Estimated by a model fitted to DFT

- PrHg(110)/Ba2NF(10-14): ML-predicted r2SCAN+rVV10 (remark: this method failed a lab check: work of separation) work of separation per unit area 1.14 J/m^2
- Pt(111) on BaO(110) (rock salt structure): ML-predicted r2SCAN+rVV10 (remark: this method failed a lab check: a work of adhesion's change between two substrates) interface separation energy 1.47 J/m^2
- WN(0001)/Pt6Si5(001): ML-predicted r2SCAN+rVV10 work of separation per unit area 4.66 J/m^2
- VNi3(001)/GaGeTe(0001): ML-predicted r2SCAN+rVV10 (remark: this method failed a lab check: work of separation) work of separation per unit area 1.31 J/m^2
- Nb5Te4(110)/Zr3GeO8(101): ML-predicted r2SCAN+rVV10 (remark: this method failed a lab check: work of separation) work of separation per unit area 1.15 J/m^2
- Cd(0001) on Sr-ended SrZrO3(101) (orthorhombic perovskite structure): ML-predicted r2SCAN+rVV10 (remark: this method failed a lab check: a work of adhesion's change between two substrates) interface separation energy 0.67 J/m^2
- BaMoO3(100)/ScPd3(110): ML-predicted r2SCAN+rVV10 work of separation per unit area 2.42 J/m^2
- Fm-3m HfB12(100) on Pnma Ba3GeO(010): ML-predicted r2SCAN+rVV10 (remark: this method failed a lab check: work of separation) work of separation per unit area 1.74 J/m^2
- P2/c InTaO4(010) on Pna21 BeSiN2(010): ML-predicted r2SCAN+rVV10 work of separation per unit area 2.55 J/m^2
- GeSe(100)/Nd2O3(0001): ML-predicted r2SCAN+rVV10 work of separation per unit area 0.42 J/m^2
- TaSi2(0001)/Sc5Si3(0001): ML-predicted r2SCAN+rVV10 work of separation per unit area 3.19 J/m^2
- ZrSi(010)/NbSb2(20-1): ML-predicted r2SCAN+rVV10 work of separation per unit area 1.67 J/m^2
- TiSi2(010) (Fddd)/VTc(110): ML-predicted r2SCAN+rVV10 work of separation per unit area 4.26 J/m^2
- Pnma GeSe(001) on F-43m AlAs(100): ML-predicted r2SCAN+rVV10 work of separation per unit area 0.96 J/m^2
- Ti3AlC(111)/Tl(0001): ML-predicted r2SCAN+rVV10 work of separation per unit area 1.98 J/m^2
- P63/m Nb3Te4(10-10) on R-3m Y2C(10-14): ML-predicted r2SCAN+rVV10 work of separation per unit area 1.82 J/m^2